amorphous Si83Nb17 oxide
functional: ML-r2SCAN+rVV10
remark: a learned potential made the glass
average cation coordination: 4.17